Surrogate-model predictions (not simulated directly):

Crystal & Space group & Functional & Absorption of a small sphere in water (700 to 1350 nm) [μm²/μm³] \\
\hline
ZrTa$_2$C$_3$ & C2/c & ML-DFT-r2SCAN & 6.8 \\
CaIr$_2$Be$_2$ & C2/m & ML-DFT-r2SCAN & 5.0 \\
Y4NiGa3 & Pmm2 & ML-DFT-r2SCAN & 6.4 \\
V2CoIr2AuAl2 & P-4m2 & ML-DFT-r2SCAN & 4.8 \\